Values estimated by a neural network for real and hypothetical materials

CaB5O7H3 (Cm), at 300 K
functional: ML-r²SCAN
κ_lat without phonon-isotope scattering: 3 W/m·K